These calculated values have been blurred a little, so none is exact.

For Sn in place of Ge or Si at the interface of Ge on Si(001) (0.84×10¹⁴ per cm²), the shift in the band lineup of Ge with respect to Si at the approximate r2SCAN level of theory is about -0.01 eV.
Next is Be on Ga's site next to a vacancy of Ga in beta-Ga2O3 (C2/m) (remark: Be_Ga–v_Ga(-4) may not be converged; Be_Ga–v_Ga can rearrange into a lower defect), where approximate HSE06 puts the (3-/4-) defect level above the top of the valence band at about 1.75 eV.
Note that the approximate r2SCAN E(impurity at interface) − E(impurity in bulk Si) for the GaP/Si(001) heterojunction with Ge replacing an interfacial Si atom (0.84×10¹⁴ per cm²) is 0.05 eV.
We report the approximate HSE06 association energy (neutral defects, positive if bound) for the O_C–Ti_Si center in 4H-CSi as about 1.78 eV.
Approximate PBE0 predicts the association energy ((Al_La-V_O)^{•} from Al_La^{×} + V_O^{•}, positive if bound) for the Al_La–V_O center in hexagonal La2O3 to be 0.63 eV.
Going by approximate r2SCAN, the segregation energy E_seg from the Si0.75Ge0.25 interior for Te in place of Ge or Si at the interface of Si0.75Ge0.25 on Si(001) (1.69×10¹⁴ per cm²) (remark: the alloy is an ordered stand-in) should be about 0.06 eV.
